Estimated by a model fitted to DFT

Compound  Theory  Remark  Result
Fm-3m Cu(111) on P6/mmm ThIr5(0001)  surrogate r2SCAN+rVV10  -  work of separation (WoS) 4.14 J/m²
Pa(110)/B$_{6}$As(01$\bar{1}$2) interface  surrogate r2SCAN+rVV10  this method failed a lab check: work of separation  work of separation (WoS) 3.7 J/m²
SrY$_{2}$O$_{4}$(001)/Pb$_{3}$O$_{4}$(100) interface  surrogate r2SCAN+rVV10  -  work of separation (WoS) 1.67 J/m²
Te$_{2}$SO$_{7}$(110)/As$_{2}$SO$_{6}$(001) interface  surrogate r2SCAN+rVV10  -  work of separation (WoS) 0.33 J/m²
MgPdF$_{6}$(01$\bar{1}$2)/TaON(100) interface  surrogate r2SCAN+rVV10  -  work of separation (WoS) 1.4 J/m²
BAs(100)/SiO$_{2}$(001) (I$\bar{4}$2d) interface  surrogate r2SCAN+rVV10  -  work of separation (WoS) 1.82 J/m²
HoTl(111)/Pd(100) interface  surrogate r2SCAN+rVV10  -  work of separation (WoS) 3.94 J/m²
RuAl(110) deposited on IrSi(011)  surrogate r2SCAN+rVV10  this method has passed no lab check, and failed one on pairs that react  interfacial cleavage energy 4 J/m²